rhombohedral Bi2TeS2 [R3m], Cu interstitial by ML-DD-RSH-CAM (remark: further charges may be stable) => (+/0) donor level above the valence band 1.13 eV